# A fitted model's guesses for known or invented materials (not simulated directly)

Calculations on BiRh2Nd (Fm-3m) with ML-r2SCAN+rVV10 yield a bulk modulus of 131 GPa.
Calculations on YMo2N3 (P21/c) with ML-r²SCAN yield a bulk modulus of 255 GPa.
Calculations on In5Zr2Mg5 (C2221) with ML-r²SCAN yield a bulk modulus of 62 GPa.
Calculations on Co4FeMn2 (F222) with ML-r²SCAN yield a bulk modulus of 157 GPa.